According to ML-r2SCAN meta-GGA, SmAsO4 (space group C2/c) has a polaron mass for holes of 9.6 m_0.
At the ML-r²SCAN+U level, ZnBa3Sb2O9 (space group Cmmm, #65) (evaluated at temperature T = 300 K) shows a median free path of the heat carriers of 11.8 nm.
At the ML-r2SCAN meta-GGA level, W3Co4Si4 (space group Cmm2) shows a Fermi-surface rms average of vF of 1.69 ×10⁵ m/s.
According to ML-r2SCAN meta-GGA, FeNi15Ir4 intermetallic (space group P4/mmm, #123) has a ħω_p,min of 4.38 eV.